Properties predicted by machine learning for known or invented materials

Within ML-r2SCAN+rVV10, In2SiSn4BiSb in P4/mmm is found to have a shear modulus of 16 GPa.